formula & space group & case & theory & median lifetime (heat carriers) [ps] \\
\hline
BiInIrO$_6$ & P-31c & temperature: 300 K & ML-DFT-r2SCAN & 3.70 \\
Ba$_2$CaP$_4$ & Fdd2 & temperature: 300 K & ML-r²SCAN+rVV10 & 15.2 \\
NiCr$_2$TiO$_6$ & R3 & temperature: 300 K & ML-r²SCAN+U & 18.1 \\
Fr2GeO3 & Cmce & at 300 K & ML-DFT-r2SCAN & 5.9 \\
Ti$_2$CoB$_2$O$_7$ & Pna2$_1$ & temperature: 300 K & ML-r²SCAN+U & 8.6 \\
BaMg3(CO3)4 & R32 & at 300 K & ML-DFT-r2SCAN & 2.96 \\
SrV2Cu2O6 & P4/mbm & at 300 K & ML-r²SCAN+U & 2.41 \\
EuB5O7F3 & Cmc21 & at 300 K & ML-DFT-r2SCAN & 1.14 \\
HoBiOS$_2$ & P4/nmm & temperature: 300 K & ML-r²SCAN+rVV10 & 5.4 \\
Fr$_3$La$_4$GaP$_2$O$_{14}$ & Cmc2$_1$ & temperature: 300 K & ML-r²SCAN+U & 7.6 \\
Ba$_2$Cu$_2$VF$_{12}$ & P-1 & temperature: 300 K & ML-DFT-r2SCAN & 3.89 \\
Mg$_2$AsN$_3$ & Cmc2$_1$ & temperature: 300 K & ML-DFT-r2SCAN & 30.7 \\
Rb$_2$Te$_2$ & P-62m & temperature: 300 K & ML-r²SCAN+rVV10 & 6.8 \\
Ba3Te2Se & P-3m1 & at 300 K & ML-r²SCAN+rVV10 & 14.9 \\
KSeTe$_2$Zn$_2$ & P$\bar{1}$ & at a temperature of 300 K & ML-r²SCAN+rVV10 & 8.7 \\
Mg$_5$Zn$_2$NiTe$_8$ & Imm2 & temperature: 300 K & ML-r²SCAN+rVV10 & 47 \\
thallium antimony sulfide & P2$_1$/c & temperature: 300 K & ML-DFT-r2SCAN & 7.8 \\
Sm$_3$Al$_3$V$_2$Te$_3$WO$_{25}$ & P-1 & temperature: 300 K & ML-r²SCAN+U & 12.9 \\
Cs$_2$SrEuBi$_2$ & P-4m2 & temperature: 300 K & ML-r²SCAN+rVV10 & 13.7 \\
P$_2$In$_4$S$_9$ & P-3c1 & temperature: 300 K & ML-DFT-r2SCAN & 11.1 \\
Tl$_2$PtF$_6$ & Fm-3m & temperature: 300 K & ML-r²SCAN+rVV10 & 3.55 \\
Sr$_2$ZnSi$_5$O$_{13}$ & F-43m & temperature: 300 K & ML-DFT-r2SCAN & 1.06 \\
Fr$_{12}$Ta$_3$Hg$_2$Bi$_3$ICl$_{37}$ & P-1 & temperature: 300 K & ML-r²SCAN+rVV10 & 8.0 \\
Ca$_2$Zr$_5$Zn$_3$N$_{10}$ & P2$_1$ & temperature: 300 K & ML-DFT-r2SCAN & 8.3 \\
NaLuTi$_2$O$_6$ & Pmc2$_1$ & temperature: 300 K & ML-DFT-r2SCAN & 5.9 \\
Ca3Cd2O5 & C2/m & at 300 K & ML-DFT-r2SCAN & 13.2 \\
Ag$_2$PtF$_6$ & P4$_2$/mnm & temperature: 300 K & ML-r²SCAN+U & 3.08 \\
C9H8INO2S & P-1 & at 300 K & ML-DFT-r2SCAN & 5.2 \\
TbPS & Pnma & temperature: 300 K & ML-DFT-r2SCAN & 13.2 \\
LaGePO$_2$ & Cmcm & temperature: 300 K & ML-DFT-r2SCAN & 10.5 \\
BRuO$_4$ & P3$_1$21 & temperature: 300 K & ML-DFT-r2SCAN & 21.4 \\
ZrSn(BO$_3$)$_2$ & R-3 & temperature: 300 K & ML-r²SCAN+U & 1.45 \\